trigonal Sb₂Te(0001)/orthorhombic CaCl₂(010); ML-r2SCAN+rVV10 (remark: this method failed a lab check); W_sep 0.18 J/m^2
rhombohedral KSmS₂(0001)/kesterite Cu₂ZnSnS₄(001) stack, coincidence cell 2; ML-r2SCAN+rVV10 with HSE06 band edges (remark: 4f levels left out); valence band step from Cu₂ZnSnS₄ to KSmS₂ -0.25 eV
ordered Ba₀.₅Sr₀.₅O (I4₁/amd), (100) surface plane; ML-DFT-r2SCAN; E_vac − E_VBM 3.26 eV
RbNbOBr₄ (C2); ML-DFT-r2SCAN; elastic shear modulus 8.0 GPa
LiBa2ReN4 (P21/m), Nb on Re's site; ML-DFT-HSE06 (remark: further charges may be stable); (0/-1) CTL above the VBM 0.96 eV
amorphous Zr65La18Si17 oxide; ML-DFT-r2SCAN (remark: a learned potential made the glass); static relative permittivity 20.1
gallium-germanium-antimony amorphous alloy (67 at.% Ga, 11 at.% Ge and 22 at.% Sb); ML-DFT-r2SCAN (remark: a learned potential made the glass); static relative permittivity 23.7
cubic CoSi(110)/α-GaGeTe(0001); ML-r2SCAN+rVV10 (remark: this method failed a lab check); W_sep 0.41 J/m^2
neodymium oxide bromide (NdOBr) (P4/nmm), interstitial Nd (Ndᵢ); ML-DFT-HSE06 (remark: further charges may be stable; 4f levels left out); (+1/0) CTL above the VBM 4.16 eV
ErGeO₃F (C2/m), at 300 K; ML-DFT-r2SCAN; isotopically pure lattice thermal conductivity 6.1 W/mK
single-layer Sb₂Te₃ supported on TaC(100); ML-r2SCAN+rVV10 with HSE06 band edges (remark: this method failed a lab check); Schottky barrier to the conduction band -0.39 eV
nickel-titanium amorphous alloy (69 at.% Ni and 31 at.% Ti); ML-DFT-r2SCAN (remark: a learned potential made the glass); density (d) 7.56 g cm⁻³
monolayer PdS2 on VS2; ML-r2SCAN+rVV10; unrelaxed work of separation W_sep 0.31 J/m^2
Al₆WC (Cmce); ML-DFT-r2SCAN; average linear thermal expansivity at room temperature 8.7 ppm/°C
Co₃Cd/a-Al₂O₃ interface, with 2 O/nm² at the interface; ML-DFT-r2SCAN (remark: a learned potential made the glass); unrelaxed work of separation 1.42 J/m^2
YCuFeO4 (C2221); ML-r2SCAN+U; electron effective mass 3.0 m_e